A fitted model's guesses for known or invented materials.

[ML-r²SCAN+U] NiLa3(PO4)4 [Pm, No. 6]: ratio of bulk to shear moduli (K/G) = 2.04
[ML-r²SCAN+rVV10] TiAl4BiBO11 [P1, No. 1]: ratio of bulk to shear moduli (K/G) = 1.75
[ML-r²SCAN+rVV10] La4SbP2S [P2/m, No. 10]: ratio of bulk to shear moduli (K/G) = 1.69
[ML-DFT-r2SCAN] Sc3NiC4 [Immm, No. 71]: ratio of bulk to shear moduli (K/G) = 1.38
[ML-DFT-r2SCAN] SrPt4Ag [Cmmm, No. 65]: ratio of bulk to shear moduli (K/G) = 2.49
[ML-DFT-r2SCAN] YAu4Si2Al [R-3m, No. 166]: ratio of bulk to shear moduli (K/G) = 4.77
[ML-DFT-r2SCAN] YZrSbO6 [P-31c]: ratio of bulk to shear moduli (K/G) = 2.09
[ML-DFT-r2SCAN] Ca2ScTe3 [P-3m1, No. 164]: ratio of bulk to shear moduli (K/G) = 1.57